Predictions of a model fitted to DFT (not first-principles results):

Q: What does ML-DFT-r2SCAN give for P2Mn2C3 [P-3]?
A: The interband ε2 at 2 eV is 14.6.

Q: What does ML-DFT-r2SCAN give for hexagonal zirconium palladium antimonide Zr6PdSb2 [P-62m, no. 189]?
A: The interband ε2 at 2 eV is 21.3.

Q: What does ML-DFT-r2SCAN give for cubic lanthanum vanadium tin carbide La21V8Sn7C12 [F-43m, no. 216]?
A: The interband ε2 at 2 eV is 15.6.

Q: What does ML-r2SCAN+rVV10 give for rhombohedral YLaAsTe [R3m, no. 160]?
A: The interband ε2 at 2 eV is 2.96.

Task: estimate the ML-DFT-r2SCAN result for orthorhombic intermetallic SrCa15Pd10Au [Ama2, no. 40].
Answer: interband ε2 at 2 eV 9.0

Q: What does ML-DFT-r2SCAN give for trigonal ordered Mg0.75Zn0.25Cu2 [P3m1, no. 156]?
A: The interband ε2 at 2 eV is 9.5.

Task: estimate the ML-DFT-r2SCAN result for orthorhombic intermetallic Sr3Zr2In8 [Cmmm, no. 65].
Answer: interband ε2 at 2 eV 21.3

Task: estimate the ML-DFT-r2SCAN result for orthorhombic titanium silver boride Ti3AgB4 [Pmmm, no. 47].
Answer: interband ε2 at 2 eV 17.6